Compound, Space group, Functional, Largest squared electromechanical coupling coefficient for thickness vibration [%]
trigonal K4SrAl4Ni3F24, "P312, no. 149", ML-r2SCAN+U and HSE06, 0.2
tetragonal Cu3Al3SiSe8, "P-4, no. 81", ML-DFT-r2SCAN, 0.0
tetragonal Tl2HgS4, "I-4, no. 82", ML-DFT-r2SCAN, 2.8
wurtz-stannite Cu2MgSiS4, -, ML-DFT-r2SCAN, 1.3
tetragonal Sr6Si4Ni3Ge2O21, "P-42_1m, no. 113", ML-r2SCAN and HSE06, 0.2
tetragonal MgGa2SiAs4, "I-42m, no. 121", ML-r2SCAN+rVV10 and r2SCAN, 0.0
monoclinic La4Ti4O11, "Pm, no. 6", ML-DFT-r2SCAN, 0.8
trigonal Cd2TeMg, "P3m1, no. 156", ML-r2SCAN+rVV10 and r2SCAN, 3.2
ScBiSe3, R3m, ML-r2SCAN+rVV10 and r2SCAN, 10.9
triclinic Sc4Si3Ag3P2S4, "P1, no. 1", ML-DFT-r2SCAN, 1.2
MgBi2Te2Se2, C2, ML-r2SCAN+rVV10 and r2SCAN, 5.0
Be2TeS, R3m, ML-r2SCAN+rVV10 and r2SCAN, 1.4
monoclinic CaLaMgTaO6, "Cm, no. 8", ML-DFT-r2SCAN, 0.4
CsKRbInO3, Pm, ML-DFT-r2SCAN, 1.6
tetragonal Lu2VO4(PO4), "I-4m2, no. 119", ML-DFT-r2SCAN, 0.1
Ba2Ti11O24, P1, ML-DFT-r2SCAN, 1.0
tetragonal NdVO4, "I4_122, no. 98", ML-r2SCAN+U and HSE06, 0.0
Ga4SnS7, Pc, ML-r2SCAN+rVV10 and r2SCAN, 0.6
orthorhombic Li2NiSiO4, "Pmn2_1, no. 31", ML-DFT-r2SCAN, 8.6
orthorhombic Rb2Al2Ge3O10, "Fdd2, no. 43", ML-DFT-r2SCAN, 7.7
YVO4, I4122, ML-r2SCAN+U and HSE06, 0.0
hexagonal Al12Ga3P10N5, "P6_3mc, no. 186", ML-DFT-r2SCAN, 0.3
MgCa4Te5, I-4, ML-r2SCAN+rVV10 and r2SCAN, 2.6
monoclinic Li3TaO4, "Cm, no. 8", ML-DFT-r2SCAN, 19.8
trigonal LaRhSeO6, "P312, no. 149", ML-r2SCAN+U, 0.3
BaYPS4, I-4, ML-r2SCAN+rVV10 and r2SCAN, 1.6
Al4Sb3As, P-43m, ML-r2SCAN+rVV10 and r2SCAN, 0.1
orthorhombic Ga4MnO7, "Pmn2_1, no. 31", ML-DFT-r2SCAN, 9.2
cubic Bi3InSe6, "F-43m, no. 216", ML-r2SCAN+rVV10 and r2SCAN, 0.3
Hg4ZnS5, R3m, ML-DFT-r2SCAN, 2.3
Sr3TlVO7, I4mm, ML-r2SCAN+U and PBEsol+U, 8.1